Predictions of a model fitted to DFT for materials that may not exist

ML-r2SCAN+rVV10 run on hexagonal Ti(0001)/orthorhombic MoP2(010) interface (remark: this method failed a lab check) finished: work of separation = 3.86 J/m²
an ML model of a dielectric-dependent hybrid + SOC run on interface of β-Al0.5Ga1.5O3 with β-Al0.75In0.25GaO3 on a (−201) β-Al1.25In0.5Ga0.25O3 substrate (remark: this method failed a lab check) finished: band offset CBM(β-Al0.75In0.25GaO3) − CBM(β-Al0.5Ga1.5O3) = 0.22 eV
ML-r2SCAN+rVV10 run on amorphous As28P8Sb14S50 (remark: a learned potential made the glass) finished: density ρ = 3.51 g/cm3
ML-r2SCAN+rVV10 with HSE06 band edges run on orthorhombic Ti9Se2(100)/orthorhombic LaOS(111) stack (remark: this method failed a lab check) finished: ΦBn = 1.07 eV
ML-r2SCAN+rVV10 with HSE06 band edges run on P63/mmc AuSn(10-10) on F-43m ZnSe(110) (remark: this method failed a lab check) finished: ΦBn = 1.05 eV
ML-r2SCAN+rVV10 run on amorphous Si48Zr41Zn11 oxide (remark: a learned potential made the glass) finished: Young's modulus = 89 GPa
ML-r²SCAN run on MnHfN2 (I-42d) finished: static dielectric constant κ = 13.1
ML-r²SCAN run on Au2Rh5Ge (No. 55) finished: plasma energy ħω_p = 3.31 eV
ML-r²SCAN run on Fe2MnAl (No. 38), paired Al-on-Fe and Fe-on-Al antisites, charge: 0 finished: defect formation energy E_form of a closely spaced antisite pair = 0.09 eV
ML-r²SCAN run on vanadium(IV) oxide (No. 88), (110) face, from the bulk band edges finished: VBM depth below vacuum = 5.92 eV
ML-r²SCAN run on amorphous silicon aluminum yttrium oxynitride (Al/(Si+Al+Y) = 0.21, Y/(Si+Al+Y) = 0.14, N/(N+O) = 0.13) (remark: a learned potential made the glass) finished: ΔE_form = -2.80 eV per atom
ML-r2SCAN+rVV10 run on Tl3Sr2USe6 (No. 12) finished: average electron effective mass = 6.9 m_e